About these data: all values are estimated by a machine-learned model of the named method and are neither calculated nor measured. Some random noise has been added.

The value we adopt for the ML-r2SCAN segregation energy (final minus initial energy as the dopant leaves the semiconductor interior for the best interface site) of substitutional Te on the Si site at an interface site in the Ta2C (relaxed from COD 8101059)/Si(001) stack (remark: an idealized interface) is -1.5 eV.
Estimated capture energy (drop in energy on adding one neutral interstitial to the neutral cluster) for one Fe atom in an interstitial position added to a dopant-vacancy complex of composition C3V in silicon (ML-HSE06): 2.46 eV.
The entry for the Cr(110)/VSi-ended A15-type V3Si(001) stack with F at 3.8 atoms per nm² between the layers (remark: not checked against measurements) records the ML-r2SCAN work of separation as 2.70 J/m2.
The ML-r2SCAN+rVV10 functional places the interfacial work of separation for the In(101)/Sr-ended cubic perovskite-type SrVO3(001) interface after the addition of B at a dose of 9.6e14 cm^-2 (remark: this method has passed no lab check, and failed one on pairs that react) at 1.08 J/m2.
If you need the pairing energy (isolated neutral defects minus neutral pair, positive if bound) for a defect pair in orthorhombic Si2N2O with Cu on the N sublattice next to the O vacancy, ML-HSE06 gives 2.63 eV.
For an interstitial F atom bound to the vacancy-dopant cluster Se3V in germanium, the ML-HSE06 attachment energy (one extra neutral interstitial joining a neutral cluster, positive if bound) is about 1.99 eV.
Within the ML-r2SCAN approximation, the segregation energy (minimum dopant energy over interface sites minus its energy within the semiconductor) for interstitial Fe in the interfacial region of Sc3RuC4 (relaxed from COD 4302610)/Si(110) (remark: an idealized interface) takes the value about -1.9 eV.
Note that the ML-r2SCAN bulk-to-interface transfer energy (dopant energy at the best interface site minus that in the semiconductor) for the Pb/Si(111) heterointerface hosting the Zr_i defect (remark: an idealized interface) is -1.72 eV.
With the ML-HSE06 functional, the neutral-pair binding energy (positive when the pair is more stable than its separate neutral parts) for F occupying one Ge site with an extra Ru atom between lattice sites as its nearest neighbour in SiGe (F-43m) works out to 2.6 eV.
We report the ML-HSE06 neutral-pair binding energy (positive when the pair is more stable than its separate neutral parts) for LaAlO3 containing W on the La sublattice and Bi occupying one O site as nearest neighbours as 4.0 eV.
For the Ag interstitial at the interface between amorphous Ta0.8Zr0.2O2.4 and SiGe3(001) (remark: an idealized interface; a learned potential made the glass), we find the ML-r2SCAN segregation energy (best interface site versus semiconductor bulk, negative values favour pile-up) to be -1.6 eV.
Here the total association energy (energy released when the vacancy and all dopants come together, all species neutral) for the Se3GaV complex in Ge (Fd-3m) is given by ML-HSE06 as about 7.13 eV.
The entry for Te substituting for O next to the Co_i defect in polar orthorhombic HfO2 records the ML-HSE06 pair binding energy (energy of the isolated neutral defects minus that of the neutral pair) as 0.8 eV.
The short answer is that the ML-r2SCAN bulk-to-interface transfer energy (dopant energy at the best interface site minus that in the semiconductor) for the VSi2/SiGe(001) interface with an interstitial B atom (remark: an idealized interface) is about -4.0 eV.
For In at a site normally held by Si at the interface of amorphous HfTiO4 on Si(001) (remark: an idealized interface; a learned potential made the glass), ML-r2SCAN gives the best-site segregation energy (interface minus semiconductor interior) as -0.15 eV.
